Surrogate-model predictions

crystal  system  theory  result
α-Al2O3  extra Co atom between lattice sites paired with Li on the Al sublattice at nearest-neighbour distance  ML-predicted HSE06  binding energy for Li_Al(0) + Co_i(+2) → Li_Al–Co_i(+2) 2.24 eV
germanium  Ag_Ge-Al_Ge complex  ML-HSE06  pair binding energy at total charge 0 0.6 eV